Estimated by a model fitted to DFT

ML-HSE06 run on α-quartz SiO2 (P3221), P on Si's site next to S on O's site (remark: shallow levels aren't counted) finished: transition level below conduction band (+1/-1) = 2.23 eV
ML-estimated HSE06 run on 4H-SiC, Cr on the Si sublattice and an extra O atom between lattice sites on neighbouring sites (remark: shallow levels aren't counted) finished: charge transition level (+2/+1) below the conduction band minimum = 2.99 eV
surrogate HSE06 run on cubic BAs (F-43m), nearest-neighbor pair of a vacant B site and N substituting for As (remark: shallow levels aren't counted) finished: ε(-1/-2) measured down from the conduction band edge = 0.78 eV
ML-predicted HSE06 run on h-BN (P63/mmc), Ga on N's site next to a vacancy of N (remark: shallow levels aren't counted) finished: transition level below conduction band (+2/+1) = 4.66 eV
surrogate HSE06 run on cubic GaP, substitutional O on the P site next to one Mn atom in an interstitial position (remark: shallow levels aren't counted) finished: E_C − ε(0/-1) = 0.42 eV
surrogate HSE06 run on alpha-Al2O3 (R-3c), single Li atom replacing Al directly beside Ca at a site normally held by Al (remark: shallow levels aren't counted) finished: transition level below conduction band (+1/0) = 7.39 eV
estimated HSE06 run on m-HfO2, Ta replacing a Hf atom paired with a Na interstitial (remark: shallow levels aren't counted) finished: E_C − ε(+2/+1) = 1.44 eV
ML-estimated HSE06 run on 2H-MoS2 (P63/mmc), nearest-neighbour configuration of Mg at a site normally held by Mo and the Na_Mo substitutional defect (remark: shallow levels aren't counted) finished: distance of the -2/-3 level below the conduction band = 0.27 eV
estimated HSE06 run on rutile SnO2 (P42/mnm), complex of C at an O site and C in place of one Sn atom (remark: shallow levels aren't counted) finished: +2/0 level below the conduction band minimum = 0.04 eV
ML-estimated HSE06 run on InGaZnO4 (P2/m), Hf on the Zn sublattice as a nearest neighbour of substitutional Be on the In site, an ordered alloy (remark: shallow levels aren't counted) finished: transition level below conduction band (+2/+1) = 2.77 eV
ML-estimated HSE06 run on diamond cubic Si (Fd-3m), Fe_i interstitial beside a fluorine interstitial (remark: shallow levels aren't counted) finished: +1/0 level below the conduction band minimum = 0.81 eV